A fitted model's guesses for possibly hypothetical materials (not calculations).

[ML-DFT-r2SCAN] Ga5C4 in P2/m: ΔEf = 0.11 eV atom⁻¹
[ML-r2SCANh] hexagonal NiMoN2 in P63mc, hexagonal: ΔEf = -0.32 eV atom⁻¹
[ML-DFT-r2SCAN] orthorhombic Ba4Th4Ir5Pd in Fmmm, orthorhombic: ΔEf = -0.68 eV atom⁻¹
[ML-r2SCAN+rVV10] cubic Zr8C4As3 in P4332, cubic: ΔEf = -1.11 eV atom⁻¹